Estimated by a model fitted to DFT

Task: estimate the surrogate HSE06 result for a defect pair of hafnium-site magnesium and the copper interstitial in ZrHfO4 (Pc, monoclinic) (ordered mixed crystal) (remark: shallow levels aren't counted).
Answer: (2+/+) defect level above the top of the valence band 0.49 eV

Task: estimate the surrogate HSE06 result for Cl on Te's site next to Si on Zn's site in ZnTe (F-43m).
Answer: complex binding energy (Fermi level at the valence band maximum, energy released on pairing) -0.47 eV

Q: What does estimated HSE06 give for a defect pair of carbon-site zinc and the chlorine interstitial in 4H-SiC?
A: The complex binding energy (Zn_C^{+} + Cl_i^{+} ⇌ (Zn_C-Cl_i)^{2+}, energy released on pairing) is 0.79 eV.

Q: What does surrogate HSE06 give for vacancy-assisted diffusion of substitutional barium on carbon sites in diamond-cubic C (Fd-3m, cubic) (q=+2)?
A: The migration barrier is 9.4 eV.